Estimates, from a fitted model

For each compound: ML-estimated energy gap [eV]; ML-estimated Young modulus [GPa]; ML-estimated thermal conductivity [W/m·K]
Sm2ZrS5: 1.65 107 1.4
K4Rb2Ni2O5: 1.57 31.4 1.1
Ga<sub>2</sub>Cd<sub>3</sub>Si<sub>3</sub>O<sub>12</sub>: 4.70 185 3.5
ScNaBaTe<sub>3</sub>: 1.58 45.6 0.9
Rb2SnCl2O10: 5.78 28.1 1.3
Cs<sub>3</sub>AsW<sub>3</sub>O<sub>13</sub>: 3.47 65 1.1
HgN<sub>2</sub>Si [I-42d]: 2.41 212 7.3
Gd2MgS4: 3.13 68 2.2
FeCu<sub>4</sub>Na<sub>5</sub>F<sub>16</sub>: 3.22 64 1.8
Ti<sub>4</sub>Nd<sub>4</sub>BaO<sub>15</sub> [P-3c1]: 3.76 216 1.5
Ho2Zr0.1Sn1.9O7: 4.91 245 2.4
Mn0.08Cd0.92O: 2.41 119 4.6
Sr<sub>8.007</sub>Ge<sub>2.043</sub>Sb<sub>0.2385</sub>Bi<sub>7.7105</sub>Se<sub>24</sub>: 0.71 51 0.45
Ba2LiHO3: 4.51 69 1.4
Yb<sub>2</sub>Mn<sub>1.98</sub>Ni<sub>0.02</sub>O<sub>7</sub>: 1.92 245 3.7
LiTl<sub>0.97</sub>In<sub>0.03</sub>Se<sub>2</sub>: 1.45 31.4 1.3
CsGeCl<sub>5</sub>: 4.67 12.4 0.64
Pb0.48Sn0.52Se: 0.23 64 0.9
AgCl<sub>3</sub> [R-3]: 2.42 15.3 0.65
K0.05Rb0.95DyC2O6 [C2/c]: 5.80 63 1.6
Ag2HgH4 [I-4]: 2.43 33.3 3.2
SnRb<sub>2</sub>I<sub>3</sub>Cl<sub>3</sub>: 1.91 14.0 0.51
P<sub>2</sub>Te<sub>0.8</sub>Rh<sub>0.2</sub>: 0.65 87 4.2
Co<sub>2.52</sub>Al<sub>0.48</sub>O<sub>4</sub>: 1.82 222 9
KBi(SO4)2: 4.07 57 1.5
Cs<sub>0.85</sub>Rb<sub>0.15</sub>F: 9.51 27.5 0.61
Sr<sub>3</sub>GeTl<sub>2</sub>Se<sub>8</sub>: 1.66 40.4 0.47
FeGa<sub>2.5</sub>Al<sub>0.5</sub>: 0.35 174 4.0
Zn<sub>0.06</sub>Cd<sub>0.94</sub>InGaS<sub>4</sub>: 3.06 53 2.2
Ca2YTaO6: 4.67 205 2.9
Mn<sub>2</sub>SeS: 2.92 45.3 3.3
ErNbO4 (erbium niobate): 4.95 173 2.9